These calculated values have been blurred a little, so none is exact.

Approximate DFT-HSE06 puts the segregation energy (from the interior of Si) for Te_Ge or Te_Si at the interface between Si and the Si0.75Ge0.25(001) substrate (1.66×10¹⁴ atoms/cm²) (remark: the alloy is an ordered stand-in) at -0.02 eV.
For reference, the approximate DFT-r2SCAN top of the highest hop in which the guest moves for diffusion of the N_{O}-V_{O} complex in hexagonal lanthanum(III) oxide (singly negative) (remark: At the highest saddle the closed shell isn't the lowest electronic state) is 1.52 eV.
Based on approximate DFT-HSE06, the partition energy (inside In0.5Ga0.5P less inside GaAs) for Al incorporated on Ga or In sites at the In0.5Ga0.5P/GaAs(001) heterojunction interface (1.56×10¹⁴ atoms/cm²) is estimated at about -0.2 eV.
The table lists the approximate HSE06 with spin–orbit coupling hole barrier from the first layer into the second for In0.3125Ga0.6875Sb/InP0.4375Sb0.5625 on In0.3125Ga0.6875Sb(001) as about 0.48 eV.
Within approximate DFT-r2SCAN, the metastable transition level above valence band (+2/+1) for an O vacancy in theta-aluminium oxide comes to about 3.04 eV.
In the approximate DFT-HSE06 description of a C-for-O substitution next to a Hf-for-Ga substitution in beta-gallia (C2/m), the binding energy (positive if they attract) (Fermi level at mid-gap) is -1.27 eV.
System: Pt in Mo at 500 K; functional: approximate DFT-r2SCAN; free energy of segregation to grain boundaries: -1.42 eV.
As for N on O's site next to Si on La's site in hexagonal La2O3 (P-3m1), the binding energy (positive if they attract) (N_O(-1) + Si_La(+1) → N_O–Si_La(0)) with approximate DFT-r2SCAN comes out at 0.18 eV.
System: Se in place of As at the interface of AlAs on GaAs(001) (1.56×10¹⁴ per cm²); functional: approximate DFT-HSE06; energy relative to the main interface site (in place of As, in the interior of GaAs): 0.12 eV.
With exchange and correlation described by approximate DFT-HSE06, the transition level above valence band (+1/0) for a Li-for-Mg substitution next to a Sc-for-Mg substitution in magnesia is about 0.20 eV.
